These calculated values have been blurred a little, so none is exact

Q: What does approximate hybrid DFT (HSE06) give for a defect pair of a sulfur-for-oxygen substitution and an oxygen vacancy in quartz (SiO2) [P3221]?
A: The transition level above valence band (0/-1) is 7.94 eV.

Task: estimate the approximate hybrid DFT (HSE06) result for a defect pair of a magnesium-for-hafnium substitution and a sulfur-for-oxygen substitution in monoclinic HfO2.
Answer: transition level above valence band (+2/0) 2.41 eV

Q: What does approximate hybrid DFT (HSE06) give for a defect pair of a magnesium-for-indium substitution and a fluorine interstitial defect in bixbyite In2O3 (remark: Mg_In–F_i can rearrange into a lower defect)?
A: The transition level above valence band (-1/-2) is 1.42 eV.

Q: What does approximate hybrid DFT (HSE06) give for a defect pair of a chlorine-for-oxygen substitution and an oxygen vacancy in alpha-Al2O3 (remark: the host may rearrange around Cl_O–v_O(-1))?
A: The transition level above valence band (0/-1) is 7.2 eV.

Q: What does approximate hybrid DFT (HSE06) give for a defect pair of a calcium-for-aluminum substitution and a zirconium-for-aluminum substitution in wurtzite AlN?
A: The transition level above valence band (+2/+1) is 0.26 eV.

Task: estimate the approximate hybrid DFT (HSE06) result for a defect pair of a nitrogen-for-oxygen substitution and a titanium-for-hafnium substitution in monoclinic HfZrO4 [Pc] (an ordered alloy).
Answer: transition level above valence band (+1/-1) 2.21 eV

Task: estimate the approximate hybrid DFT (HSE06) result for C on O's site next to Zr on Ga's site in beta-Ga2O3 [C2/m].
Answer: transition level above valence band (+1/-1) 3.81 eV

Task: estimate the approximate hybrid DFT (HSE06) result for a defect pair of a hafnium-for-yttrium substitution and a zirconium-for-yttrium substitution in cubic Y2O3 [Ia-3] (remark: at or just beyond a band edge in HSE06).
Answer: transition level above valence band (-1/-2) 5.62 eV

Q: What does approximate hybrid DFT (HSE06) give for a defect pair of a boron-for-gallium substitution and a fluorine-for-nitrogen substitution in wurtzite GaN [P63mc]?
A: The transition level above valence band (+2/0) is 2.86 eV.

Q: What does approximate hybrid DFT (HSE06) give for a defect pair of a carbon-for-silicon substitution and an oxygen-for-nitrogen substitution in β-Si3N4 [P63/m]?
A: The transition level above valence band (-1/-2) is 4.63 eV.

Task: estimate the approximate hybrid DFT (HSE06) result for N on S's site next to Ta on Mo's site in 2H-MoS2 [P63/mmc].
Answer: transition level above valence band (0/-1) 0.13 eV

Q: What does approximate hybrid DFT (HSE06) give for a defect pair of a nitrogen vacancy and a hydrogen interstitial defect in hexagonal BN?
A: The transition level above valence band (+2/0) is 2.03 eV.